Predictions of a model fitted to DFT for possibly hypothetical materials (not first-principles results)

Formula, Functional, Remark, Young's modulus [GPa]
amorphous Zn69Si18P13 oxide, ML-r²SCAN+rVV10, a learned potential made the glass, 79
"a-La–As–Se (35 at.% La, 26 at.% As and 39 at.% Se)", ML-r²SCAN+rVV10, a learned potential made the glass, 44.4
amorphous indium tellurium oxide (Te/(In+Te) = 0.2), ML-r²SCAN+rVV10, a learned potential made the glass, 91
amorphous tungsten magnesium oxide (Mg/(W+Mg) = 0.22), ML-r²SCAN+rVV10, a learned potential made the glass, 42.6